barium silver hafnium sulfide (BaAg2HfS4) [I222, no. 23] by ML-r2SCAN+rVV10 and r2SCAN -> maximum clamped-film piezoelectric constant e_31,f 0.33 C/m2
La8Ta2Fe2Se14O11 [P63mc, no. 186] by ML-r2SCAN and HSE06 -> maximum clamped-film piezoelectric constant e_31,f 0.24 C/m2
Sr3FePO7 [I4mm, no. 107] by ML-r2SCAN+U and HSE06 -> maximum clamped-film piezoelectric constant e_31,f 0.7 C/m2
BaAsOF4 [Fdd2, no. 43] by ML-r2SCAN+U and HSE06 -> maximum clamped-film piezoelectric constant e_31,f 0.32 C/m2
cobalt iron chromium oxide (CoFeCr4O8) [Cm, no. 8] by ML-r2SCAN+U and HSE06 -> maximum clamped-film piezoelectric constant e_31,f 0.15 C/m2
ZnGa2TeSe3 [P1, no. 1] by ML-r2SCAN+rVV10 and r2SCAN -> maximum clamped-film piezoelectric constant e_31,f 0.09 C/m2
yttrium titanium oxide (Y3TiO7) [C2221, no. 20] by ML-r2SCAN+U and HSE06 -> maximum clamped-film piezoelectric constant e_31,f 0.22 C/m2
ZnCdSi2P4 [I-4, no. 82] by ML-r2SCAN -> maximum clamped-film piezoelectric constant e_31,f 0.10 C/m2
LiLa(CS3)2 [Pmc21, no. 26] by ML-r2SCAN -> maximum clamped-film piezoelectric constant e_31,f 0.12 C/m2
SrAl2SiO3N2 [P212121, no. 19] by ML-r2SCAN -> maximum clamped-film piezoelectric constant e_31,f 0.29 C/m2
ZnSnAsP [Cc] by ML-r2SCAN -> maximum clamped-film piezoelectric constant e_31,f 0.08 C/m2
zinc manganese chromium oxide (ZnMnCr2O6) [R3, no. 146] by ML-r2SCAN+U and HSE06 -> maximum clamped-film piezoelectric constant e_31,f 0.5 C/m2
AgGaTeSe [Cc, no. 9] by ML-r2SCAN+rVV10 and r2SCAN -> maximum clamped-film piezoelectric constant e_31,f 0.23 C/m2
calcium scandium oxide (CaSc4O7) [Pmn21, no. 31] by ML-r2SCAN -> maximum clamped-film piezoelectric constant e_31,f 1.4 C/m2
NiGeO3 [R3c, no. 161] by ML-r2SCAN -> maximum clamped-film piezoelectric constant e_31,f 0.6 C/m2